## MgV2SeO8 (P21/c), Mo on V's site
ML-r2SCAN with HSE06 band edges results
remark: further charges may be stable
ε(+/0) − Ev: 2.58 eV

## MoN/AlGaN2 (10-10) interface
ML-r²SCAN results
specific interfacial energy: -1.99 J/m2